Calculated results with some random noise added

With approximate HSE06 hybrid DFT, we obtain for O on N's site next to P on Si's site in beta-Si3N4 (P63/m) (remark: the host may rearrange around O_N(-1)) an E_bind ((O_N-P_Si) (q = 0) formed from O_N (q = -1) + P_Si (q = +1), positive if bound) of 3.07 eV.
With approximate HSE06 hybrid DFT, we obtain for a pair made of a Cl-for-O substitution and a Cl-for-O substitution (Cl_O–Cl_O) in cuprite Cu2O a (0/-) acceptor level above the valence band of 1.51 eV.
Calculations on a pair made of a Hf-for-Zr substitution and the Zr vacancy (Hf_Zr–V_Zr) in monoclinic ZrO2 (P21/c, #14) with approximate HSE06 hybrid DFT (remark: the host may rearrange around Hf_Zr–v_Zr(-1); Hf_Zr–v_Zr can rearrange into a lower defect) yield a (-/4-) transition level above the valence band of 1.76 eV.
Calculations on a pair made of a Nb-for-Hf substitution and N at an interstitial site (Nb_Hf–N_i) in monoclinic HfO2 with approximate HSE06 hybrid DFT (remark: Nb_Hf–N_i(-2) can rearrange into a lower defect; Nb_Hf–N_i can rearrange into a lower defect; N_i(-3) can rearrange into a lower defect; the host may rearrange around N_i(-3); N_i can rearrange into a lower defect) yield an E_bind ((Nb_Hf-N_i) (q = -2) formed from Nb_Hf (q = +1) + N_i (q = -3), positive if bound) of 1.42 eV.
With approximate HSE06 hybrid DFT, we obtain for a pair made of a Sn-for-Si substitution and H at an interstitial site (Sn_Si–H_i) in quartz (SiO2) (P3221, #154) an E_bind ((Sn_Si-H_i) (q = -1) formed from Sn_Si (q = 0) + H_i (q = -1), positive if bound) of 1.86 eV.
With approximate HSE06 hybrid DFT, we obtain for a pair made of substitutional Pt and O at an interstitial site (Pt_Si–O_i) in diamond cubic Si (Fd-3m, #227) an E_bind (Fermi energy at the conduction band edge, positive if bound) of 0.76 eV.
Calculations on Cu migration by the interstitial mechanism in HfZrO4 (Pc) (ordered ferroelectric, charge +1) with approximate HSE06 hybrid DFT yield a migration barrier along [1 0 0] of 1.35 eV.
Calculations on Ru migration by the interstitial mechanism in ZnO (P63mc) (wurtzite, charge +3, unpaired electrons: 1) with approximate HSE06 hybrid DFT (remark: The search reached its limit of time before it had tried every likely hop, so a lower path is likelier than usual) yield an Em (3D) of 1.7 eV.